Output of a DFT surrogate for materials that may not exist:

We ran ML-r²SCAN+rVV10 on La3IrS2 (space group I4/mmm, tetragonal) and found that its second-order elastic constant C12 is 65 GPa.
We ran ML-DFT (r2SCAN) on ZrMo2S8 (space group I4mm, tetragonal) and found that its second-order elastic constant C12 is 22 GPa.